Machine-learning estimates, not calculations

- Ag3Sn(100) [Pmmn]/MnTiO3(0001) [R-3]: ML-estimated r2SCAN+rVV10 (remark: this method failed a lab check: work of separation) work of separation 0.9 J/m²
- Fm-3m VN(100) on Pm-3m TlBr(110): ML-estimated r2SCAN+rVV10 (remark: this method failed a lab check: work of separation) work of separation 0.6 J/m²
- R-3m HgIn(01-12) on P-3m1 Ta2C(0001): ML-estimated r2SCAN+rVV10 work of separation 3 J/m²
- BaO(100) [Fm-3m]/SrS(100) [Fm-3m]: ML-estimated r2SCAN+rVV10 work of separation 0.4 J/m²
- Pm-3m FeNi3(111) on Pbcn MgNb2O6(100): ML-estimated r2SCAN+rVV10 (remark: this method failed a lab check: work of separation) work of separation 0.8 J/m²
- F-43m GaAs(100) on Fm-3m PrN(100): ML-estimated r2SCAN+rVV10 work of separation 1.1 J/m²
- Pm-3m Cu3Au(100) on I41md TaAs(001): ML-estimated r2SCAN+rVV10 work of separation 3.8 J/m²
- Nb3Se4(10-10) [P6_3/m]/Pt2Ge3(201) [Pnma]: ML-estimated r2SCAN+rVV10 work of separation 1.6 J/m²
- C2/m Sr2Ru3O10(100) on Fm-3m Al(100): ML-estimated r2SCAN+rVV10 work of separation 3 J/m²
- ZrTe3(001) [P2_1/m]/Ga4GeO8(001) [C2/m]: ML-estimated r2SCAN+rVV10 (remark: this method failed a lab check: work of separation) work of separation 0.3 J/m²
- P63/mmc Ru(0001) on R-3m RbHoS2(10-14): ML-estimated r2SCAN+rVV10 (remark: this method failed a lab check: work of separation) work of separation 1.5 J/m²
- Pnma Nb2C(201) on Fm-3m ThGe(100): ML-estimated r2SCAN+rVV10 work of separation 3 J/m²
- HfH2(101) [I4/mmm]/InOF(011) [Fddd]: ML-estimated r2SCAN+rVV10 (remark: this method failed a lab check: work of separation) work of separation 1.7 J/m²
- TmMg(110) [Pm-3m]/SiC(110) [F-43m]: ML-estimated r2SCAN+rVV10 (remark: this method failed a lab check: work of separation) work of separation 3.5 J/m²
- CuRhO2(01-12) [R-3m]/ZnGeP2(110) [I-42d]: ML-estimated r2SCAN+rVV10 work of separation 1.4 J/m²
- VB2(10-12) [P6/mmm]/SrNbO3(101) [Pnma]: ML-estimated r2SCAN+rVV10 work of separation 3.7 J/m²